| Formula | Symmetry | Functional | Result |
|---|---|---|---|
| Al3 Ca3 O14 Sb1 Si2 | #150 | ML-r2SCAN | high-frequency dielectric constant ε∞ 2.96 |
| Cu1 Ge4 Mg1 O10 | #130 | ML-HSE06 | high-frequency dielectric constant ε∞ 3.01 |
| Al3 Ca3 N6 Sc1 | #38 | ML-HSE06 | high-frequency dielectric constant ε∞ 4.90 |
| alpha-La2S3 | - | ML-r2SCAN | high-frequency dielectric constant ε∞ 6.84 |
| Ag2 Cd1 Se4 Si1 | #121 | ML-r2SCAN | high-frequency dielectric constant ε∞ (r2SCAN) 7.24 |
| InTlTe3 | Cc | ML-r2SCAN | high-frequency dielectric constant ε∞ (r2SCAN) 10.9 |
| Fe2 O14 P4 Ra1 | #2 | ML-HSE06 | high-frequency dielectric constant ε∞ 2.97 |
| Ni1 O4 Te1 | #12 | ML-PBEsol+U | high-frequency dielectric constant ε∞ 4.42 |
| Be1 Hg2 S2 Se1 | #36 | ML-r2SCAN | high-frequency dielectric constant ε∞ (r2SCAN) 7.83 |
| O7 Ru2 Zn3 | #36 | ML-r2SCAN+U and HSE06 | high-frequency dielectric constant ε∞ 7.11 |
| Cs2 Mg1 Te2 | #36 | ML-r2SCAN | high-frequency dielectric constant ε∞ (r2SCAN) 4.28 |
| Cs3MnBr5 | I4/mcm | ML-HSE06 | high-frequency dielectric constant ε∞ 2.79 |
| Cr2 K1 O8 Tl1 | #12 | ML-HSE06 | high-frequency dielectric constant ε∞ 3.32 |
| PbTi2O6 | C2/m | ML-r2SCANh | high-frequency dielectric constant ε∞ 5.87 |
| Ag1 Rh1 S2 | #160 | ML-r2SCAN | high-frequency dielectric constant ε∞ (r2SCAN) 14.0 |
| Mg2 Mo1 O12 Sn2 Sr2 W1 | #14 | ML-r2SCAN | high-frequency dielectric constant ε∞ (r2SCAN) 4.90 |